Learned estimates of DFT results for real and hypothetical materials (not simulated directly):

With ML-HSE06+D3, we obtain for CsRb7Hg4S8 (I4/mmm) a predicted Eg of 3.0 eV.
With ML-DFT-HSE06, we obtain for LiBeAg₂RhS₄ (C222₁, No. 20) a predicted Eg of 1.6 eV.
With ML-DFT-HSE06, we obtain for lithium perchlorate (Pnma, No. 62) a predicted Eg of 8.4 eV.
With ML-DFT-HSE06, we obtain for K₂CdOs₃O₁₂ (Pc, No. 7) a predicted Eg of 1.0 eV.
With ML-DFT-HSE06, we obtain for Ag₄Cu₂NbVS₈ (P-4m2, No. 115) a predicted Eg of 2.0 eV.
Calculations on Na₂Ti₂ZrS₆ (C2/m, No. 12) with ML-DFT-HSE06 yield a predicted Eg of 1.2 eV.
Calculations on Na₅La₄Si₄O₁₆F (I-4, No. 82) with ML-DFT-HSE06 yield a predicted Eg of 6.4 eV.
Calculations on AgHf₂Se₄ (P-6m2, No. 187) with ML-DFT-HSE06 yield a predicted Eg of 0.0 eV.
Calculations on Rb₂₄TlSb₇O₃₂ (Cmmm, No. 65) with ML-DFT-HSE06 yield a predicted Eg of 2.9 eV.
With ML-DFT-HSE06, we obtain for Ni₃Mn₃V₄O₁₆ (C2, No. 5) a predicted Eg of 2.7 eV.
Calculations on Ag₂Mn₃S₄ (Ibam, No. 72) with ML-DFT-HSE06 yield a predicted Eg of 2.6 eV.
With ML-DFT-HSE06, we obtain for K₃Li₁₁Nb₃BS₁₆ (Fmmm, No. 69) a predicted Eg of 2.9 eV.